Estimates from a network trained on simulations for known or invented materials

Crystal  Symmetry  Method  Result
rhombohedral Ca4GeSi  R-3m, No. 166  ML-r2SCAN  estimated slope of the minimum direct gap vs. ln(V/V_0) 1.28 eV
monoclinic Rb2SrEuCl6  P21/c, No. 14  ML-HSE06  estimated SOC-corrected minimum direct gap 3.13 eV
fresnoite-type Rb2V3O8  -  ML-r²SCAN+U and HSE06  longitudinal piezoelectric g constant maximised over direction 211 mV m/N
tetragonal Ba2La2In2Ga4Ag2Sn3  P4/mmm, No. 123  ML-r2SCAN  optical absorption per unit volume of a small spherical particle in water between 700 and 1350 nm 4.22 μm²/μm³